Output of a DFT surrogate for known or invented materials.

We ran ML-DFT-r2SCAN on orthorhombic Sc3Rh2Ga4 (Pnma, orthorhombic) and found that its resistivity times mean free path along worst axis is 39.0 ×10⁻¹⁶ Ω m².

When trigonal Ca3Ni2Zn2Sb4 (P-3m1, trigonal) is calculated with ML-DFT-r2SCAN, the resistivity times mean free path along worst axis is 275 ×10⁻¹⁶ Ω m².

We ran ML-DFT-r2SCAN on hexagonal La3Mg3PdAl2 (P-62m, hexagonal) and found that its resistivity times mean free path along worst axis is 31.7 ×10⁻¹⁶ Ω m².

When monoclinic AsTiPd6 (C2/m, monoclinic) is calculated with ML-DFT-r2SCAN, the resistivity times mean free path along worst axis is 22.5 ×10⁻¹⁶ Ω m².

When Ni2Pd (Pnma) is calculated with ML-DFT-r2SCAN, the resistivity times mean free path along worst axis is 9.8 ×10⁻¹⁶ Ω m².

When tetragonal Sr4Ta2PdSe4 (P-4, tetragonal) is calculated with ML-r2SCAN+rVV10, the resistivity times mean free path along worst axis is 267 ×10⁻¹⁶ Ω m².

We ran ML-DFT-r2SCAN on Zr8Ni21 (P-1) and found that its resistivity times mean free path along worst axis is 28.8 ×10⁻¹⁶ Ω m².

When Ir2MoRh (P4/mmm) is calculated with ML-DFT-r2SCAN, the resistivity times mean free path along worst axis is 7.8 ×10⁻¹⁶ Ω m².

We ran ML-DFT-r2SCAN on hexagonal SmAuPb (P6_3mc, hexagonal) and found that its resistivity times mean free path along worst axis is 188 ×10⁻¹⁶ Ω m².

We ran ML-DFT-r2SCAN on TaAu4 (I4/mmm) and found that its resistivity times mean free path along worst axis is 14.5 ×10⁻¹⁶ Ω m².

When tetragonal Ni15Zn (P4/mmm, tetragonal) is calculated with ML-DFT-r2SCAN, the resistivity times mean free path along worst axis is 8.5 ×10⁻¹⁶ Ω m².

When rhombohedral La2PdGa7 (R32, rhombohedral) is calculated with ML-DFT-r2SCAN, the resistivity times mean free path along worst axis is 38.0 ×10⁻¹⁶ Ω m².

We ran ML-DFT-r2SCAN on orthorhombic CaNi2Ge (Pmmn, orthorhombic) and found that its resistivity times mean free path along worst axis is 113 ×10⁻¹⁶ Ω m².

We ran ML-DFT-r2SCAN on tetragonal V5Mn2In (I4/mmm, tetragonal) and found that its resistivity times mean free path along worst axis is 31.6 ×10⁻¹⁶ Ω m².

We ran ML-DFT-r2SCAN on TaNi2Cu2 (C2/m) and found that its resistivity times mean free path along worst axis is 21.1 ×10⁻¹⁶ Ω m².

When tetragonal InAl6 (P4/nbm, tetragonal) is calculated with ML-DFT-r2SCAN, the resistivity times mean free path along worst axis is 11.0 ×10⁻¹⁶ Ω m².

We ran ML-DFT-r2SCAN on monoclinic Sc6Sb5S (C2/m, monoclinic) and found that its resistivity times mean free path along worst axis is 37.2 ×10⁻¹⁶ Ω m².

When monoclinic In4Ir2C3S3 (C2/c, monoclinic) is calculated with ML-DFT-r2SCAN, the resistivity times mean free path along worst axis is 219 ×10⁻¹⁶ Ω m².

We ran ML-DFT-r2SCAN on hexagonal Sr2PtAl3 (P-6m2, hexagonal) and found that its resistivity times mean free path along worst axis is 30.3 ×10⁻¹⁶ Ω m².

We ran ML-DFT-r2SCAN on tetragonal Sc2IrIn8 (P4/mmm, tetragonal) and found that its resistivity times mean free path along worst axis is 28.9 ×10⁻¹⁶ Ω m².

We ran ML-DFT-r2SCAN on trigonal WAlCu (P3_212, trigonal) and found that its resistivity times mean free path along worst axis is 33.5 ×10⁻¹⁶ Ω m².

When monoclinic TaRh (Cm, monoclinic) is calculated with ML-DFT-r2SCAN, the resistivity times mean free path along worst axis is 20.0 ×10⁻¹⁶ Ω m².

When Zr3Fe5Co3F (R3m) is calculated with ML-DFT-r2SCAN, the resistivity times mean free path along worst axis is 30.8 ×10⁻¹⁶ Ω m².

We ran ML-DFT-r2SCAN on monoclinic Ba5SrIn7BiO2 (Pm, monoclinic) and found that its resistivity times mean free path along worst axis is 272 ×10⁻¹⁶ Ω m².

When rhombohedral Sr2RuSi (R3m, rhombohedral) is calculated with ML-DFT-r2SCAN, the resistivity times mean free path along worst axis is 45.9 ×10⁻¹⁶ Ω m².

When LaCoCuIn5 (Imm2) is calculated with ML-DFT-r2SCAN, the resistivity times mean free path along worst axis is 30.1 ×10⁻¹⁶ Ω m².

When Ba2NiAsN (P4/mmm) is calculated with ML-DFT-r2SCAN, the resistivity times mean free path along worst axis is 243 ×10⁻¹⁶ Ω m².

We ran ML-DFT-r2SCAN on hexagonal Zr7Al3TeC8 (P6_3/mmc, hexagonal) and found that its resistivity times mean free path along worst axis is 307 ×10⁻¹⁶ Ω m².

When Ca2CPdN (P4/mmm) is calculated with ML-DFT-r2SCAN, the resistivity times mean free path along worst axis is 44.9 ×10⁻¹⁶ Ω m².

We ran ML-DFT-r2SCAN on rhombohedral EuAg4Sb2 (R-3m, rhombohedral) and found that its resistivity times mean free path along worst axis is 46.3 ×10⁻¹⁶ Ω m².

We ran ML-r2SCAN+rVV10 on CaRhBi (Pnma) and found that its resistivity times mean free path along worst axis is 24.3 ×10⁻¹⁶ Ω m².

We ran ML-DFT-r2SCAN on monoclinic La3Cu2Au4 (C2/m, monoclinic) and found that its resistivity times mean free path along worst axis is 17.7 ×10⁻¹⁶ Ω m².